Predictions of a model fitted to DFT for known or invented materials (not first-principles results):

When the Rh$_2$P/BeTe(110) interface is calculated with ML-DFT (r2SCAN), the specific interface energy γ$_i$ is 1.1 J m⁻².
When the NbO/In$_2$AsP(110) interface is calculated with ML-r2SCAN with HSE06 band edges (remark: this method failed a lab check), the φ$_{Bn}$ is -0.1 eV.
When a S$_{\mathrm{F}}$ center in BaF$_2$ (barium difluoride) (space group Pnma) (at the defect's most favorable μ limit) is calculated with ML-r2SCAN with HSE06 band edges (remark: further charges may be stable), the defect formation enthalpy with the Fermi energy at midgap is 2.1 eV.
We ran ML-DFT (r2SCAN) on crystalline MoSb on amorphous Al2O3 (remark: a learned potential made the glass) and found that its rigid work of separation is 0.5 J m⁻².
We ran ML-DFT (r2SCAN) on a Zn$_3$Mg gate on a-SiO$_2$ (remark: a learned potential made the glass) and found that its rigid work of separation is 0.8 J m⁻².
We ran an ML model of the study of a defect (r2SCAN, against HSE06's band edges, with one trapped carrier's self-interaction removed) on an Al$_{\mathrm{Ti}}$ center in BaSr$_3$Ti$_4$O$_{12}$ (space group I4mm) (remark: further charges may be stable) and found that its defect formation energy at mid-gap under the most favorable growth conditions is 0.0 eV.
We ran ML-r2SCAN on a learned potential's paths on Se vacancy diffusion in Sc$_7$AlTe$_7$Se$_2$ (space group P$\bar{3}$m1) (path: the easiest) and found that its migration energy is 2.4 eV.
When amorphous Al$_{0.43}$Hf$_{0.3}$Si$_{0.27}$O$_{1.53}$N$_{0.17}$ is calculated with ML-DFT (r2SCAN) (remark: a learned potential made the glass), the static dielectric constant ε$_0$ is 10.